Estimates, from a fitted model

# ML-estimated highest phonon frequency [cm⁻¹]; ML-estimated thermal conductivity [W/(cm K)]; ML-estimated volume per atom [Å³]
AgPdF3 | 450, 0.0198, 13.9
PrNbO4 | 810, 0.0275, 13.6
Yb2TiO5 | 790, 0.0341, 12.9
MgZn7S8 (magnesium zinc sulfide) | 380, 0.060, 20
Hg(BiTe2)2 | 140, 0.0079, 33
Ba2CuMoO6 (barium copper molybdenum oxide) | 800, 0.0231, 13.3
Cu2Zn0.16Fe0.84SnS4 | 350, 0.0286, 19.9
Ge0.98Al0.02 (#227) | 340, 0.156, 23